Approximate values from a learned model (not first-principles results)

Formula; Symmetry; Functional; Result
TaHTe2; R3m; ML-r2SCAN+rVV10 shifted to the HSE06 gap; birefringence at 589 nm 0.69
AgNaGaF6 (silver sodium gallium fluoride); No. 149; ML-r2SCAN+SOC; valence spin splitting 3.14 meV